Estimates, from a fitted model

# ML-estimated lattice thermal conductivity [W/(m K)]; ML-estimated melting temperature [K]; ML-estimated total thermal conductivity [W m⁻¹ K⁻¹]; ML-estimated Debye temperature [K]; ML-estimated highest phonon frequency [cm⁻¹]
Sn3Os | 2.20 1371 10.1 258 208
AlVSe | 10.2 1644 6.0 358 407
ZrBaSb | 2.54 1920 2.60 201 188
Eu5Al2Sb6 | 1.15 1418 1.25 196 249
tetragonal GaZr₂SbPd₂ (space group I-42d, No. 122) | 6.6 1624 5.1 324 234
As2Ir0.01Pt0.99 | 18.9 1623 14.8 371 287
Dy₀.₁La₀.₉Ru₁.₈P₂ | 5.7 1924 9.3 367 397
As4In2Sr3 | 1.30 1478 1.50 237 220
SnSbTe₃ | 0.57 791 0.51 165 181
Sr3AsS3 | 1.72 1620 1.29 280 321
Pr₀.₈₁Gd₀.₀₉Fe₄Sb₁₂ | 1.23 1205 1.56 298 255
EuPO | 3.65 1676 2.78 313 494
RuGa₂.₄Se₀.₆ | 2.56 1247 2.55 319 291
CuSi₆S₂I₄ | 2.38 820 1.68 201 606
Mg₄Hg₇ | 1.25 670 42.8 147 185
GdZrTe | 4.17 2024 8.3 214 194
ZrGdPd | 3.39 1455 9.1 205 175
Ba3GdDySe6 | 1.08 1834 0.82 202 211
In₁.₈Ga₀.₂AgS₃.₅ | 1.39 1192 1.28 220 360
monoclinic Ag₃SiP₇ (space group P2₁/m, No. 11) | 1.72 1123 1.58 325 560
Rb₂Hg₃S₃.₉₂Se₀.₀₈ | 0.413 971 0.445 141 340
Ga₀.₀₆Cu₂Ge₀.₉₄Se₃ | 2.13 986 1.59 240 285
ordered Mg₃SnTe₂.₅Se₁.₅ | 1.21 1275 0.84 232 262
Sb₂CoS | 5.7 1158 5.3 317 341
EuBe₂Sb₂ | 6.6 1505 6.6 269 428
AgBSe₂ | 0.95 929 1.03 213 624
Rb₃Ga₂As₃ | 1.12 1037 1.55 174 262
AgGaTiTe₄ | 0.88 956 0.83 158 268
MgTi(FeSb)₂ | 3.72 1346 2.94 320 317
FeCuSb₆ | 2.47 803 2.32 244 229
Nb₂AlCr₂Au₂ | 5.6 1660 4.88 296 345
Nb0.6Pt0.2CoSb | 3.43 1519 4.00 327 280